Approximate values from a learned model for materials that may not exist (not first-principles results).

Formula & Method & Remark & Work of separation [J/m²] \\
\hline
Ir(001)/K2NiF4-type Sr$_2$TiO$_4$(001) interface & ML-r2SCAN+rVV10 & this method failed a lab check & 1.46 \\
Mg(0001)/X1 oxyorthosilicate-type La$_2$SiO$_5$($\bar{1}$01) interface & ML-r2SCAN+rVV10 & this method failed a lab check & 0.74 \\
Cu$_3$Au(111)/W-ended tungsten carbide-type WC(0001) interface & ML-r2SCAN+rVV10 & this method failed a lab check & 3.97 \\
Pt(001)/anti-anatase-type Mo$_2$N(001) interface & ML-r2SCAN+rVV10 & this method failed a lab check & 4.17 \\